Machine-learning estimates.

When AgMg(110) bonded to rutile-structured SiO2(110) is calculated with ML-r2SCAN+rVV10 (remark: this method failed a lab check), the work of interfacial separation per unit area is 1.3 J m-2. We ran ML-r2SCAN+rVV10 on Re(0001) bonded to Sr-terminated SrZrO3(101) (remark: this method failed a lab check) and found that its work of interfacial separation per unit area is 1.1 J m-2. We ran ML-r2SCAN+rVV10 on K(110) bonded to Ni2Si(101) (remark: this method failed a lab check) and found that its work of interfacial separation per unit area is 1.3 J m-2. When Cr(110) bonded to Pb-terminated PbTiO3(100) is calculated with ML-r2SCAN+rVV10 (remark: this method failed a lab check), the work of interfacial separation per unit area is 1.3 J m-2. When CuAu(101) on Ta-ended TaN(10−11) (tungsten carbide structure) is calculated with ML-r2SCAN+rVV10 (remark: this method failed a lab check), the work of interfacial separation per unit area is 3.6 J m-2. When Sr(001) bonded to Zr-terminated Zr2SnC(0001) is calculated with ML-r2SCAN+rVV10 (remark: this method failed a lab check), the work of interfacial separation per unit area is 1.7 J m-2. When Rh(111) bonded to TiC(110) is calculated with ML-r2SCAN+rVV10 (remark: this method failed a lab check), the work of interfacial separation per unit area is 5.3 J m-2. We ran ML-r2SCAN+rVV10 on Ni(001) on InTaO4(−111) (wolframite structure) (remark: this method failed a lab check) and found that its work of interfacial separation per unit area is 1.7 J m-2. When CuAu(101) on CeO2(110) (fluorite structure) is calculated with ML-r2SCAN+rVV10 (remark: this method failed a lab check), the work of interfacial separation per unit area is 1.0 J m-2. When Fe(110) on C-ended MoC(0001) (tungsten carbide structure) is calculated with ML-r2SCAN+rVV10 (remark: this method failed a lab check), the work of interfacial separation per unit area is 6.4 J m-2. When Zn(0001) bonded to brookite-structured TiO2(110) is calculated with ML-r2SCAN+rVV10 (remark: this method failed a lab check), the work of interfacial separation per unit area is 0.6 J m-2. When Tl(0001) bonded to NbSi2(0001) is calculated with ML-r2SCAN+rVV10 (remark: this method failed a lab check), the work of interfacial separation per unit area is 1.5 J m-2. We ran ML-r2SCAN+rVV10 on Sr(001) bonded to NiGe(210) (remark: this method failed a lab check) and found that its work of interfacial separation per unit area is 2.0 J m-2. When Hf(0001) on BeAl2O4(101) (olivine structure) is calculated with ML-r2SCAN+rVV10 (remark: this method failed a lab check), the work of interfacial separation per unit area is 2.2 J m-2. We ran ML-r2SCAN+rVV10 on In(101) bonded to Zr-terminated SrZrO3(010) (remark: this method failed a lab check) and found that its work of interfacial separation per unit area is 0.7 J m-2. When Cu(111) bonded to Li3PO4(110) is calculated with ML-r2SCAN+rVV10 (remark: this method failed a lab check), the work of interfacial separation per unit area is 0.5 J m-2. We ran ML-r2SCAN+rVV10 on V(110) bonded to WSi2(110) (remark: this method failed a lab check) and found that its work of interfacial separation per unit area is 5.1 J m-2. When Mo(110) bonded to Pd2Si(10−11) is calculated with ML-r2SCAN+rVV10 (remark: this method failed a lab check), the work of interfacial separation per unit area is 3.6 J m-2. When Co(0001) bonded to LaB6(111) is calculated with ML-r2SCAN+rVV10 (remark: this method failed a lab check), the work of interfacial separation per unit area is 2.6 J m-2. We ran ML-r2SCAN+rVV10 on La(111) on GaN(11−20) (wurtzite structure) (remark: this method failed a lab check) and found that its work of interfacial separation per unit area is 2.5 J m-2. We ran ML-r2SCAN+rVV10 on Ir(001) bonded to MoN(10−10) (remark: this method failed a lab check) and found that its work of interfacial separation per unit area is 4.0 J m-2. When Cu(001) on YTaO4(−111) (M′-fergusonite structure) is calculated with ML-r2SCAN+rVV10 (remark: this method failed a lab check), the work of interfacial separation per unit area is 0.9 J m-2. We ran ML-r2SCAN+rVV10 on K(110) bonded to Nb2O5(111) (remark: this method failed a lab check) and found that its work of interfacial separation per unit area is 1.1 J m-2. We ran ML-r2SCAN+rVV10 on Co(0001) bonded to MoB2(10−14) (remark: this method failed a lab check) and found that its work of interfacial separation per unit area is 3.9 J m-2. When Pd(111) bonded to VSi-terminated V3Si(001) is calculated with ML-r2SCAN+rVV10 (remark: this method failed a lab check), the work of interfacial separation per unit area is 4.8 J m-2. We ran ML-r2SCAN+rVV10 on In(101) bonded to VC(001) (remark: this method failed a lab check) and found that its work of interfacial separation per unit area is 1.2 J m-2. When Zn(0001) on K-ended KMgF3(001) (cubic perovskite structure) is calculated with ML-r2SCAN+rVV10 (remark: this method failed a lab check), the work of interfacial separation per unit area is 0.3 J m-2. When TiAl(101) bonded to MoN-terminated MoN(11−20) is calculated with ML-r2SCAN+rVV10 (remark: this method failed a lab check), the work of interfacial separation per unit area is 4.1 J m-2. We ran ML-r2SCAN+rVV10 on Rh(111) bonded to MoB(112) (remark: this method failed a lab check) and found that its work of interfacial separation per unit area is 4.9 J m-2. We ran ML-r2SCAN+rVV10 on Co(0001) bonded to ReB2(10−10) (remark: this method failed a lab check) and found that its work of interfacial separation per unit area is 4.7 J m-2. When Bi(0001) bonded to Ta2B(101) is calculated with ML-r2SCAN+rVV10 (remark: this method failed a lab check), the work of interfacial separation per unit area is 2.1 J m-2. We ran ML-r2SCAN+rVV10 on CuPd(110) bonded to RuSi(110) (remark: this method failed a lab check) and found that its work of interfacial separation per unit area is 3.7 J m-2.